Machine-learning estimates, not calculations

crystal  functional  remark  work of separation [J/m²]
perovskite Ti3AlC(100)/hexagonal NbSi2(0001) stack  ML-estimated r2SCAN+rVV10  -  4.06
cubic CsCl(100)/monoclinic Ba2ZnO3(001) stack  ML-estimated r2SCAN+rVV10  -  0.56
I4/mmm NbGa3(001) on I-42m Cu2HgSiTe4(103)  ML-estimated r2SCAN+rVV10  this method failed a lab check: work of separation  1.54
cubic ZrMo2(100)/pyrochlore Bi2Ir2O7(100) stack  ML-estimated r2SCAN+rVV10  -  5.56
aragonite-type NdBO3(100)/monoclinic As2Te3(100) stack  ML-estimated r2SCAN+rVV10  -  0.32
α-V2C(110)/cubic BeS(100) stack  ML-estimated r2SCAN+rVV10  this method failed a lab check: work of separation  2.71
tetragonal TiGa3(101)/fcc Al(110) stack  ML-estimated r2SCAN+rVV10  -  2.2
I4/m Ti5Te4(100) on Pnma HfSi(001)  ML-estimated r2SCAN+rVV10  -  1.28
fcc Co(100)/tetragonal HfO2(101) stack  ML-estimated r2SCAN+rVV10  this method failed a lab check: work of separation  1.49
C2/m NbAs2(001) on C2/m Nb2Se(100)  ML-estimated r2SCAN+rVV10  -  2.73
Fd-3m PrPt2(110) on Pm-3m YZn(100)  ML-estimated r2SCAN+rVV10  -  3.47
Hf(0001) on NiSi2(110) (fluorite structure)  ML-estimated r2SCAN+rVV10  this method has passed no lab check, and failed one on pairs that react  4.04